Predictions of a model fitted to DFT for real and hypothetical materials

With ML-r2SCANh, we obtain for SrMo3O10 (space group P2_1/c) a static dielectric constant κ of 20.0.
With ML-r2SCAN with HSE06 band edges, we obtain for VB on Si(111) (remark: this method failed a lab check) a φ_Bn of 0.55 eV.
Calculations on the (10-10) surface of Zn2InGaO5 (space group P6_3/mmc) with ML-RPBE yield an OH adsorption energy using the revised PBE functional of Hammer, Hansen and Nørskov of 1.52 eV.
Calculations on Ca5Au2O8 (space group I4/mmm) with ML-r2SCAN yield a static dielectric constant κ of 14.0.
With ML-r2SCAN+rVV10 with HSE06 band edges, we obtain for the tetragonal BaHCl(001)/tetragonal Zn3P2(001) interface a valence-band offset (BaHCl minus Zn3P2) of -3.02 eV.
With an ML model of a dielectric-dependent hybrid+SOC, we obtain for K0.5Ag0.5Ta0.75Nb0.25O3/NaSbO3 on KTaO3(001) (remark: this method failed a lab check) a conduction-band offset (NaSbO3 minus K0.5Ag0.5Ta0.75Nb0.25O3) of -1.21 eV.
With ML-r2SCAN, we obtain for the (3-2-12) surface of Ru7Si8 (space group R3) a specific surface energy of 2.12 J m⁻².
With ML-r2SCAN+U, we obtain for Cr2Ti5O13 (space group P-1) (remark: without LO-TO splitting) a highest optical phonon frequency at Γ of 808 cm-1.